Estimates, from a fitted model

For each compound: ML-estimated volume per atom [Å³]; ML-estimated Debye θ [kelvin]
ScBe13 = 9.1, 1104
C16H8I3Br4Se12 = 19.6, 158
RbScCrP2HO9 = 12.7, 473
Rb3CuAsHClO5 = 18.4, 230
ErH5C4SeN2O7 = 10.6, 315
Zr3As2 = 19.7, 315
Li3YTi4O12 = 10.2, 670
Cs4Ru2Br10O = 34, 110
RbBC2F8 = 14.7, 179
Se12H29CdBr6Y2O2 = 17.1, 172
H20PbC8S2I4O2 = 14.2, 166
Sr2AsAu = 28, 206
Si9Rh2 = 15.3, 516
AlGeSe = 24, 256
rhombohedral In2Mo15S19 (R-3c) = 18.8, 238
LaTa2ClO9 = 14.8, 329
Bi2O1.7199Se0.1S1.1192Cu0.02 = 19.6, 208
Fe2C15Br2N8O = 18.5, 232
B2Bi0.0012Fe0.01Mn0.98O6Sc0.0388Sn0.97 = 10.1, 569
Zn4SiPH7O12 = 9.9, 417
NaSrMg2F7 = 12.5, 457
Si6H5O8Eu = 13.7, 393
Fe2.86Ti0.14O4 = 10.3, 528
SrVHgAsO7 = 14.1, 300